Machine-learning estimates, not calculations

| Compound | Space group | Case | Theory | Result |
|---|---|---|---|---|
| wurtzite BeO | P63mc | vacancy left by a missing Be atom immediately neighbouring In at a site normally held by Be | ML-estimated HSE06 | binding energy in the neutral charge state 7.31 eV |
| cubic ZnSe | - | Al_Zn-Te_Se complex | ML-HSE06 | binding energy for Al_Zn(+1) + Te_Se(0) → Al_Zn–Te_Se(+1) 0.1 eV |
| 3C-SiC | F-43m | Mg on C's site next to P on Si's site | surrogate HSE06 | binding energy of the complex formed via Mg_C(-1) + P_Si(+1) → Mg_C–P_Si(0) 1.71 eV |
| rutile GeO2 | - | Ca on Ge's site next to N on O's site | ML-predicted HSE06 | binding energy associated with Ca_Ge(-2) + N_O(-1) → Ca_Ge–N_O(-3) -1.46 eV |
| diamond-cubic Ge | Fd-3m | P on the Ge sublattice and the Zn_Ge substitutional defect on neighbouring sites | ML-predicted HSE06 | association energy for P_Ge(+1) + Zn_Ge(-2) → P_Ge–Zn_Ge(-1) 0.9 eV |
| zinc-blende InP | F-43m | Se incorporated on the P sublattice paired with an interstitial vanadium atom | surrogate DFT-HSE06 | binding energy for Se_P• + vanadium_i× -> (Se_P–vanadium_i)• (energy released on pairing) 0.13 eV |
| monoclinic HfO2 | P21/c | scandium on the hafnium site beside lithium substituting for hafnium | ML-predicted HSE06 | binding energy for E_F pinned at the host's own trapped hole's level 0.61 eV |
| diamond cubic Si | Fd-3m | interstitial N atom and Pd substituting for Si on neighbouring sites | ML-HSE06 | pair binding energy for a Fermi level at the conduction band's bottom 1.22 eV |
| MgO | Fm-3m | nearest-neighbour configuration of Li substituting for Mg and the N-on-O substitution | estimated HSE06 | complex binding energy, Li_Mg(-1) + N_O(-1) → Li_Mg–N_O(-2) -0.65 eV |
| zinc-blende GaP | F-43m | Sb_Ga-F_i pair | ML-HSE06 | binding energy associated with Sb_Ga(+2) + F_i(-1) → Sb_Ga–F_i(+1) 0.96 eV |
| α-Al2O3 | R-3c | nearest-neighbor pair of substitutional Sc on the Al sublattice and an As_Al substitution | surrogate HSE06 | binding energy (positive if they attract) (between neutral defects) 0.22 eV |
| wurtzite GaN | - | one S atom in place of a host N atom as a nearest neighbour of the Ga vacancy | ML-predicted HSE06 | defect-pair binding energy for S_N(+1) + v_Ga(-2) → S_N–v_Ga(-1) 2.58 eV |
| alpha-quartz SiO2 | P3221 | nearest-neighbour pair of Ag on the Si sublattice and a single Si interstitial | ML-HSE06 | binding energy of the complex formed via Ag_Si(0) + Si_i(+2) → Ag_Si–Si_i(+2) 4.13 eV |
| wurtzite ZnO | P63mc | Ba_Zn substitution next to a potassium atom at an interstitial site | ML-predicted HSE06 | reaction energy gain for Ba_Zn(0) + K_i(+1) → Ba_Zn–K_i(+1) 0.1 eV |
| zinc-blende GaAs | - | complex of a Se atom occupying an As site and a C interstitial | estimated HSE06 | binding energy in the neutral charge state 0.95 eV |
| zinc-blende CdTe | - | S in place of one Te atom beside Br at a Te site | surrogate HSE06 | binding energy in the neutral charge state 0.09 eV |